Estimated by a model fitted to DFT

{"compound": "film of cubic RuAl(100) on tetragonal RuO₂(100)", "method": "surrogate r²SCAN+rVV10", "ideal work of separation [J m-2]": 3.7}
{"compound": "film of tetragonal MgH₂(100) on rhombohedral GeTe(112̄0)", "method": "surrogate r²SCAN+rVV10", "ideal work of separation [J m-2]": 0.7}
{"compound": "film of cubic YPo(100) on tetragonal RuO₂(110)", "method": "surrogate r²SCAN+rVV10", "ideal work of separation [J m-2]": 3.5}
{"compound": "film of orthorhombic PtSi(101) on hexagonal PtSn(101̄0)", "method": "surrogate r²SCAN+rVV10", "ideal work of separation [J m-2]": 1.8}
{"compound": "film of hexagonal NiSb(0001) on trigonal AgScSe₂(101̄0)", "method": "surrogate r²SCAN+rVV10", "remark": "this method failed a lab check: work of separation", "ideal work of separation [J m-2]": 2.1}
{"compound": "film of cubic Bi₂Ir₂O₇(100) on tetragonal BaHBr(001)", "method": "surrogate r²SCAN+rVV10", "remark": "this method failed a lab check: work of separation", "ideal work of separation [J m-2]": 0.3}
{"compound": "Fm-3m KBr(100) on C2/c BiVO4(11-1)", "method": "surrogate r²SCAN+rVV10", "ideal work of separation [J m-2]": 0.5}
{"compound": "Pm-3m ZrRh3(111) on P63/mmc Ta4AlC3(0001)", "method": "surrogate r²SCAN+rVV10", "ideal work of separation [J m-2]": 5.2}